These calculated values have been blurred a little, so none is exact

A vacancy of O next to a vacancy of O in alpha-quartz GeO2 (space group P3121) was studied in approximate HSE, where its binding energy (positive if they attract) (v_O(0) + v_O(0) → v_O–v_O(0)) equals 0.3 eV.
Within approximate HSE, the Nb$_{Hf}$–Mg$_{Hf}$ pair in monoclinic hafnium(IV) oxide is found to have a binding energy (positive if they attract) (Fermi level at mid-gap) of 1.22 eV.
Within approximate HSE, the O$_{i}$–Ge$_{Si}$ pair in beta-trisilicon tetranitride is found to have a binding energy (positive if they attract) (Ge_Si(0) + O_i(0) → Ge_Si–O_i(0)) of -0.17 eV.
A vacancy of Si next to interstitial Li in diamond cubic Si (space group Fd-3m) was studied in approximate HSE (remark: the atom fills the vacancy), where its binding energy (positive if they attract) (Fermi level at mid-gap) equals 1.01 eV.